{"compound": "Zr4C3 (100) surface", "space_group": "No. 12", "method": "ML-RPBE", "adsorption energy of atomic chlorine at the GGA-RPBE level [eV]": -2.94}
{"compound": "K(110) [Im-3m]/TbNiSb(110) [F-43m]", "method": "ML-r2SCAN+rVV10", "remark": "this method failed a lab check", "work of separation [J/m2]": 0.75}
{"compound": "Ge(100) with a Nb3In overlayer", "method": "ML-r2SCAN with HSE06 band edges", "remark": "this method failed a lab check", "n-SBH [eV]": 0.50}
{"compound": "HfZr gate electrode on amorphous HfSiO4", "method": "ML-DFT-r2SCAN", "remark": "a learned potential made the glass", "W_sep (unrelaxed) [J/m2]": 2.95}
{"compound": "Cs2SeBr4", "space_group": "No. 139", "method": "ML-r2SCAN+rVV10", "hole mass [m_e]": 11.5}
{"compound": "Pt2Lu3Sb4", "space_group": "No. 14", "method": "ML-DFT-r2SCAN", "predicted bandgap energy [eV]": 0.00}
{"compound": "Ra2AmSn3Ru2O13", "space_group": "No. 227", "system": "neutral O-site vacancy, oxygen-rich environment", "method": "ML-DFT-r2SCAN", "ΔEf [eV]": 3.76}
{"compound": "GeSb5 (01-12) surface", "space_group": "No. 164", "method": "ML-r2SCAN+rVV10", "E_vac − EF [eV]": 4.40}
{"compound": "Si(110) with a TiRe overlayer, with interfacial Pt", "method": "ML-DFT-r2SCAN", "interface energy E_int [J/m2]": -0.15}
{"compound": "Pt2Au4Zn", "space_group": "I4/mmm", "method": "ML-DFT-r2SCAN", "ρ(300 K) [uOhm cm]": 5.5}
{"compound": "Ga8Sn3PdO20", "space_group": "No. 19", "method": "ML-DFT-r2SCAN", "bulk modulus [GPa]": 174}
{"compound": "ordered VMo0.25W1.75Se4S2", "space_group": "No. 38", "method": "ML-r2SCAN+rVV10", "G [GPa]": 33.8}
{"compound": "amorphous Ge23As21S56 (at.%)", "method": "ML-r2SCAN+rVV10", "remark": "a learned potential made the glass", "formation energy per atom (E_form) [eV atom⁻¹]": -0.18}
{"compound": "Y3ScAl4O12", "space_group": "Pm", "system": "(101) surface", "method": "ML-DFT-r2SCAN", "surface energy per unit area [J/m2]": 1.82}
{"compound": "ZrSi on GaAs(001)", "method": "ML-DFT-r2SCAN", "interface energy E_int [J/m2]": 0.57}
{"compound": "Sn2Se", "space_group": "No. 96", "method": "ML-DFT-r2SCAN", "electron band mass [m_e]": 0.30}
{"compound": "Sb(0001) on a ZnWO4(010) (wolframite type) substrate", "method": "ML-r2SCAN+rVV10 with HSE06 band edges", "n-SBH [eV]": 0.86}
{"compound": "Y7Pb3N2 (021) surface", "space_group": "No. 53", "method": "ML-DFT-r2SCAN", "E_vac − EF [eV]": 3.20}
{"compound": "amorphous Fe53B29Hf18", "method": "ML-DFT-r2SCAN", "remark": "a learned potential made the glass; the modulus is about 15% above a fully relaxed glass's", "elastic modulus [GPa]": 172}
{"compound": "ZnO(000-1) with a Pd overlayer", "method": "ML-r2SCAN with HSE06 band edges", "remark": "this method failed a lab check", "n-SBH [eV]": 0.64}
{"compound": "CdThV2O8", "space_group": "No. 107", "method": "ML-DFT-r2SCAN", "electron band mass [m_e]": 3.4}
{"compound": "interface of In0.8125Ga0.1875As0.375P0.625 with GaAs1−xPx (x = 0.25), (110) orientation, at the in-plane lattice constant of GaAs", "method": "ML-HSE06 + SOC", "remark": "this method failed a lab check", "valence band step from GaAs0.75P0.25 to In0.8125Ga0.1875As0.375P0.625 [eV]": 0.06}
{"compound": "Y7B3", "space_group": "No. 63", "method": "ML-DFT-r2SCAN", "plasma frequency [eV]": 1.55}
{"compound": "Cu with Ca in solid solution (450 K)", "method": "ML-DFT-r2SCAN", "grain boundary segregation free energy [eV]": -1.41}
{"compound": "W3Sn on amorphous ZrO2", "method": "ML-DFT-r2SCAN", "remark": "a learned potential made the glass; this method failed a lab check", "effective work function of the metal on the dielectric [eV]": 4.30}
{"compound": "R-3m RbSmO2(0001) on Cmcm InPO4(010)", "method": "ML-r2SCAN+rVV10 with HSE06 band edges", "remark": "4f levels left out", "valence band step from InPO4 to RbSmO2 [eV]": 3.34}
{"compound": "RbCeHgO3", "space_group": "No. 12", "method": "ML-DFT-r2SCAN", "hole mass [m_e]": 5.3}
{"compound": "ZnHf2N2Se2", "space_group": "No. 166", "method": "ML-r2SCAN+rVV10", "bulk modulus [GPa]": 119}
{"compound": "ZnInPSe", "space_group": "No. 160", "method": "ML-r2SCAN+rVV10", "G [GPa]": 31.0}
{"compound": "crystalline Ti3Ir gate electrode on amorphous HfO2, with 7 interfacial O atoms per nm²", "method": "ML-DFT-r2SCAN", "remark": "a learned potential made the glass; this method failed a lab check", "effective work function of the metal on the dielectric [eV]": 3.84}
{"compound": "FeCo(110) [Pm-3m]/Ru(10-11) [P6_3/mmc], fit 4", "method": "ML-r2SCAN+rVV10", "remark": "this method failed a lab check", "work of separation [J/m2]": 5.44}
{"compound": "amorphous Al70Ti30 oxide", "method": "ML-r2SCAN with HSE06's shift", "remark": "a learned potential made the glass; this method failed a lab check", "predicted Tauc gap energy ET [eV]": 4.31}